Estimated by a model fitted to DFT

Q: What does estimated HSE06 give for the nickel-titanium pair (Ni_C–Ti_Si) in 4H-SiC?
A: The binding energy (positive if they attract) (Ni_C(+1) + Ti_Si(0) → Ni_C–Ti_Si(+1)) is 0.86 eV.

Q: What does estimated HSE06 give for La on In's site next to Mg on In's site in bixbyite In2O3 (space group Ia-3)?
A: The binding energy (positive if they attract) (between neutral defects) is 0.34 eV.

Q: What does ML-predicted HSE06 give for the arsenic-calcium pair (As_O–Ca_Hf) in m-HfO2?
A: The binding energy (positive if they attract) (As_O(-1) + Ca_Hf(-2) → As_O–Ca_Hf(-3)) is -0.41 eV.

Task: estimate the ML-estimated HSE06 result for the scandium-strontium pair (Sc_Al–Sr_Al) in sapphire (Al2O3).
Answer: binding energy (positive if they attract) (Sc_Al(0) + Sr_Al(0) → Sc_Al–Sr_Al(0)) 0.34 eV

Q: What does ML-estimated HSE06 give for the silicon-beryllium pair (Si_Ga–Be_i) in wurtzite GaN (space group P6_3mc, hexagonal)?
A: The binding energy (positive if they attract) (Si_Ga(+1) + Be_i(+2) → Si_Ga–Be_i(+3)) is -0.97 eV.

Q: What does ML-HSE06 give for the beryllium-antimony pair (Be_C–Sb_C) in cubic diamond (C)?
A: The binding energy (positive if they attract) (Be_C(0) + Sb_C(+1) → Be_C–Sb_C(+1)) is 4.53 eV.

Q: What does estimated HSE06 give for the carbon-lithium pair (C_Si–Li_i) in α-quartz SiO2?
A: The binding energy (positive if they attract) (C_Si(0) + Li_i(-1) + e⁻ → C_Si–Li_i(-2)) is 2.4 eV.

Q: What does surrogate HSE06 give for N on O's site next to W on Zr's site in monoclinic ZrO2 (space group P21/c)?
A: The binding energy (positive if they attract) (N_O(+2) + W_Zr(+2) → N_O–W_Zr(+4)) is -0.43 eV.